A fitted model's guesses for possibly hypothetical materials (not first-principles results).

When the β-Ga0.75Al1.25O3–β-In0.25Al0.75GaO3 heterointerface on β-AlGaO3(010) is calculated with an ML model of a dielectric-dependent hybrid+SOC (remark: this method failed a lab check), the conduction band offset ΔE_c (positive if lower in β-Al1.25Ga0.75O3) is -0.89 eV.
We ran an ML model of a dielectric-dependent hybrid+SOC on the BaTi0.5Sn0.5O3–KNb0.5Ta0.5O3 heterointerface on K0.5Ag0.5TaO3(001) (remark: this method failed a lab check) and found that its conduction band offset ΔE_c (positive if lower in BaSn0.5Ti0.5O3) is -1.62 eV.
When PbZr0.25Sn0.75O3/PbHfO3 on PbSnO3(001) is calculated with an ML model of a dielectric-dependent hybrid+SOC (remark: this method failed a lab check), the conduction band offset ΔE_c (positive if lower in PbZr0.25Sn0.75O3) is 0.10 eV.
When the CaTi0.75Sn0.25O3–KNbO3 heterointerface on PbSnO3(001) is calculated with an ML model of a dielectric-dependent hybrid+SOC (remark: this method failed a lab check), the conduction band offset ΔE_c (positive if lower in CaSn0.25Ti0.75O3) is -0.78 eV.
When the YInO3–Pb0.5Sr0.5ZrO3 heterointerface on CaZrO3(001) is calculated with an ML model of a dielectric-dependent hybrid+SOC (remark: this method failed a lab check), the conduction band offset ΔE_c (positive if lower in YInO3) is -0.12 eV.
We ran an ML model of a dielectric-dependent hybrid+SOC on BaHf0.5Ge0.5O3/LaSc0.5Lu0.5O3 on PbHf0.75Sn0.25O3(001) (remark: this method failed a lab check) and found that its conduction band offset ΔE_c (positive if lower in BaHf0.5Ge0.5O3) is 0.71 eV.
We ran an ML model of a dielectric-dependent hybrid+SOC on β-AlGaO3/β-Al1.5Ga0.5O3 on β-Ga2O3(010) (remark: this method failed a lab check) and found that its conduction band offset ΔE_c (positive if lower in β-AlGaO3) is 0.38 eV.
When the YLu0.25Ga0.75O3–NaSbO3 heterointerface on K0.5Ag0.5NbO3(001) is calculated with an ML model of a dielectric-dependent hybrid+SOC (remark: this method failed a lab check), the conduction band offset ΔE_c (positive if lower in YGa0.75Lu0.25O3) is -3.72 eV.
We ran an ML model of a dielectric-dependent hybrid+SOC on β-Al0.5In0.5GaO3/β-AlGaO3 on β-Ga2O3(−201) (remark: this method failed a lab check) and found that its conduction band offset ΔE_c (positive if lower in β-Al0.5In0.5GaO3) is 0.73 eV.
When the BaTiO3–NaTaO3 heterointerface on K0.5Ag0.5TaO3(001) is calculated with an ML model of a dielectric-dependent hybrid+SOC (remark: this method failed a lab check), the conduction band offset ΔE_c (positive if lower in BaTiO3) is 0.52 eV.
When the β-Ga2O3–β-Al1.25In0.5Ga0.25O3 heterointerface on β-Al0.25Ga1.75O3(−201) is calculated with an ML model of a dielectric-dependent hybrid+SOC (remark: this method failed a lab check), the conduction band offset ΔE_c (positive if lower in β-Ga2O3) is 0.60 eV.
When the Ca0.5Pb0.5Zr0.25Hf0.75O3–La0.5Bi0.5Sc0.5Lu0.5O3 heterointerface on La0.5Bi0.5ScO3(001) is calculated with an ML model of a dielectric-dependent hybrid+SOC (remark: this method failed a lab check), the conduction band offset ΔE_c (positive if lower in Ca0.5Pb0.5Zr0.25Hf0.75O3) is -0.68 eV.
We ran an ML model of a dielectric-dependent hybrid+SOC on the SrTi0.5Hf0.5O3–LaSc0.5Al0.5O3 heterointerface on PbSn0.5Ti0.5O3(001) (remark: this method failed a lab check) and found that its conduction band offset ΔE_c (positive if lower in SrHf0.5Ti0.5O3) is 1.67 eV.
We ran an ML model of a dielectric-dependent hybrid+SOC on the β-In0.5Al0.5GaO3–β-Ga2O3 heterointerface on β-Al1.5Ga0.5O3(−201) (remark: this method failed a lab check) and found that its conduction band offset ΔE_c (positive if lower in β-Al0.5In0.5GaO3) is 0.05 eV.
When SrZr0.25Hf0.75O3/K0.5Ag0.5NbO3 on Ba0.5Ca0.5HfO3(001) is calculated with an ML model of a dielectric-dependent hybrid+SOC (remark: this method failed a lab check), the conduction band offset ΔE_c (positive if lower in SrZr0.25Hf0.75O3) is -2.73 eV.
When PbZr0.75Hf0.25O3/NaTaO3 on K0.5Ag0.5TaO3(001) is calculated with an ML model of a dielectric-dependent hybrid+SOC (remark: this method failed a lab check), the conduction band offset ΔE_c (positive if lower in PbZr0.75Hf0.25O3) is 0.07 eV.